Output of a DFT surrogate for known or invented materials:

| formula | method | remark | work of separation (WoS) [J/m^2] |
|---|---|---|---|
| Ag(111) on Y2O3(110) (bixbyite structure) | ML-r2SCAN+rVV10 | this method failed a lab check | 0.9 |